A fitted model's guesses (not first-principles results).

With ML-HSE06 hybrid DFT, we obtain for MnCa3Rb8O8 (#2) an electronic permittivity of 2.94.
With ML-HSE06 with spin–orbit coupling, we obtain for the junction between Ge and In0.125Ga0.875As0.25P0.75, coherently strained to (001)-oriented Ge (remark: this method failed a lab check) a hole barrier from the first layer into the second of 0.74 eV.
Calculations on Ru2Mg4LiH13 (#2) with ML-r2SCAN meta-GGA yield a mean electron mass of 0.95 m_e.
With ML-r2SCAN with HSE06's shift, we obtain for a-Al0.72Si0.25Zr0.03O1.64 (remark: a learned potential made the glass; this method failed a lab check) a predicted Tauc gap of 5.87 eV.
Calculations on SrMnNi4F8 (R3m) with ML-r2SCAN+U yield a predicted band gap of 2.60 eV.
With ML-r2SCAN meta-GGA, we obtain for the (100) face of Hf3Sr2S8 (#12) an ionization energy of 3.44 eV.
With ML-r2SCAN+rVV10 with HSE06 band edges, we obtain for a cubic TiRu (110)/trigonal SnSe2 (0001) stack (remark: this method failed a lab check) an electron barrier of 0.24 eV.
With ML-r2SCAN with HSE06 band edges, we obtain for Ti2AlN deposited on F-terminated diamond (110) (remark: this method failed a lab check) an electron barrier of 1.05 eV.
With ML-r2SCAN with HSE06 band edges, we obtain for a hafnium vacancy (VHf) in Hf3Fe2O8 (#4) (remark: further charges may be stable) a transition level above valence band (0/-1) of 1.06 eV.
With ML-r2SCAN meta-GGA, we obtain for the (001) surface of Hf5VFe4 (P4/mmm) a work function of 3.72 eV.
Calculations on the (10-1) face of manganese tellurite (MnTeO3) (#14) (from the bulk band edges) with ML-HSE06 hybrid DFT yield an ionization energy of 5.82 eV.
Calculations on the (11-21) face of Al3Au5Rb2 (#187) with ML-r2SCAN meta-GGA yield a work function of 3.27 eV.
Calculations on the (0001) face of HoHBr2 (#194) with ML-r2SCAN+rVV10 (remark: 4f levels left out) yield an ionization energy of 7.05 eV.
With ML-r2SCAN meta-GGA, we obtain for La2Co3AgAs4 (P4mm) a plasma frequency of 3.23 eV.
With ML-r2SCAN+rVV10, we obtain for cubic NdMg2 (110)/hexagonal AlTi4N3 (0001) (remark: this method failed a lab check) a work of separation of 2.83 J/m².
Calculations on GaZnCo (#129) with ML-r2SCAN meta-GGA yield a shear modulus of 56 GPa.
With ML-r2SCAN meta-GGA, we obtain for TiW3Fe8 (P3m1) a plasma frequency of 2.57 eV.
With ML-DFT-LDA, we obtain for the (110) face of MnTi2 (#139) a work function of 4.59 eV.
With ML-r2SCAN meta-GGA, we obtain for Y5Sn3 on N-terminated diamond(110) an interface energy of 4.41 J/m².
Calculations on the (10-2) surface of BNb3O9 (P21/m) with ML-r2SCAN+rVV10 yield an ionization energy of 7.83 eV.
Calculations on TlMg5O7H6F5 (#1) with ML-r2SCAN+rVV10 yield a predicted band gap of 2.75 eV.
With ML-r2SCAN+rVV10, we obtain for a-C-H-Si (20 at.% H and 19 at.% Si, balance C, ρ = 2.154 g/cm³) (remark: a learned potential made the glass) a Young's modulus of 154 GPa.
Calculations on a neutral chlorine vacancy (VCl) in Al8BrClO2 (#44) (Cl-rich) with ML-r2SCAN meta-GGA yield a defect formation energy of 2.33 eV.
Calculations on the (01-11) surface of K2AgRhBr6 (P-3m1) with ML-r2SCAN+rVV10 yield a surface energy of 0.22 J/m2.